These calculated values have been blurred a little, so none is exact

approximate r²SCAN predicts that diffusion of interstitial Cu in α-quartz GeO2 (q = +1) has a migration barrier (along [0 0 1]) of 0.13 eV.